# Approximate values from a learned model for real and hypothetical materials (not first-principles results)

ML-r²SCAN run on orthorhombic Cu2CaO3 (1 1 0) surface (No. 59), from the bulk band edges finished: VBM depth below vacuum = 5.3 eV
ML-HSE run on monoclinic LiCu3SiMo7O25 (1 1 -1) surface (No. 3), from the bulk band edges finished: VBM depth below vacuum = 7.0 eV
ML-HSE run on monoclinic ZnSbF5 (1 0 -1) surface (No. 15), from the bulk band edges finished: VBM depth below vacuum = 8.4 eV
ML-HSE run on Rb2Ge2S5 (C2/c), (001) surface, from the bulk band edges finished: VBM depth below vacuum = 5.9 eV
ML-r2SCAN+rVV10 run on orthorhombic ThLiRbS3 (1 3 0) surface (No. 63), from the bulk band edges finished: VBM depth below vacuum = 5.3 eV
ML-r2SCAN+U run on orthorhombic MnBa4GeO8 (0 1 0) surface (No. 65), from the bulk band edges finished: VBM depth below vacuum = 3.0 eV
ML-HSE run on monoclinic Li6H5F (1 0 1) surface (No. 12), from the bulk band edges finished: VBM depth below vacuum = 5.6 eV
ML-r2SCAN+rVV10 run on monoclinic Be2CaSe3 (0 1 0) surface (No. 9), from the bulk band edges finished: VBM depth below vacuum = 5.4 eV
ML-HSE run on orthorhombic PbS2 (lead disulfide) (No. 58), (0 1 3) surface plane, from the bulk band edges finished: VBM depth below vacuum = 4.8 eV
ML-r2SCAN+U run on CuSeO3 (P-1), (102) surface, from the bulk band edges finished: VBM depth below vacuum = 6.4 eV
ML-r2SCAN+rVV10 run on orthorhombic BiSe (bismuth monoselenide) (No. 58), (1 0 0) surface plane, from the bulk band edges finished: VBM depth below vacuum = 5.2 eV
ML-HSE run on triclinic Al7YCa3Se12O3 (1 1 0) surface (No. 2), from the bulk band edges finished: VBM depth below vacuum = 6.8 eV
ML-HSE run on triclinic ZrNi2K2S4 (1 1 0) surface (No. 2), from the bulk band edges finished: VBM depth below vacuum = 4.3 eV
ML-r2SCAN+U run on rhombohedral Ga2Zn2Sc4MgGe3O18 (01-18) surface (No. 160), from the bulk band edges finished: VBM depth below vacuum = 6.8 eV
ML-HSE run on InPH2CO3 (P21/c), (010) surface, from the bulk band edges finished: VBM depth below vacuum = 7.1 eV
ML-r2SCAN+rVV10 run on orthorhombic Sr3AsN (1 2 1) surface (No. 74), from the bulk band edges finished: VBM depth below vacuum = 1.8 eV
ML-r²SCAN run on CsNb2PS10 (Pc), (010) surface, from the bulk band edges finished: VBM depth below vacuum = 5.2 eV
ML-r2SCAN+rVV10 run on tetragonal CaLi6Te4 (1 1 0) surface (No. 137), from the bulk band edges finished: VBM depth below vacuum = 4.9 eV
ML-r²SCAN run on monoclinic Ti2Sr5N6 (1 0 -2) surface (No. 15), from the bulk band edges finished: VBM depth below vacuum = 2.3 eV
ML-r²SCAN run on orthorhombic HfCaF6 (1 1 0) surface (No. 67), from the bulk band edges finished: VBM depth below vacuum = 9.7 eV
ML-HSE run on argyrodite-type TiAg8S6 (1 0 0) surface, from the bulk band edges finished: VBM depth below vacuum = 6.2 eV
ML-r2SCAN+rVV10 run on MgPo (P6422), (10-12) surface, from the bulk band edges finished: VBM depth below vacuum = 5.2 eV
ML-HSE run on orthorhombic NiCu2O3 (0 0 1) surface (No. 59), from the bulk band edges finished: VBM depth below vacuum = 4.8 eV
ML-HSE run on monoclinic K2Mg3S4O12 (2 2 -1) surface (No. 15), from the bulk band edges finished: VBM depth below vacuum = 6.9 eV